(H₃O)₂KAlF₆ (Pa-3, cubic), V_F defect
functional: ML-DFT-HSE06
remark: further charges may be stable
(+/0) defect level above the top of the valence band: 7.00 eV

AgMg₂AlTe₄ (I-42m, tetragonal), substitutional vanadium impurity at the magnesium site
functional: ML-DFT-HSE06
remark: further charges may be stable
(+/0) defect level above the top of the valence band: 0.65 eV

NaGdO₂ (P2₁/c, monoclinic), V_O defect
functional: ML-DFT-HSE06
remark: further charges may be stable
(+/0) defect level above the top of the valence band: 3.88 eV

Tb2MgS4 (P-1), S on Mg's site
functional: ML-r²SCAN with HSE06 band edges
remark: further charges may be stable; 4f levels left out
(+/0) defect level above the top of the valence band: 0.80 eV